Surrogate-model predictions

theta-Al2O3, substitutional Cu on the Al site directly beside the N interstitial | ML-HSE06 | binding energy with the Fermi level at mid-gap 0.76 eV
crystalline InGaZnO4, with Ga and Zn ordered in rows, Ca on the Zn sublattice immediately neighbouring Fe at an interstitial site | estimated HSE06 | binding energy (positive if they attract) (Ca_Zn(0) + Fe_i(0) → Ca_Zn–Fe_i(0)) 0.13 eV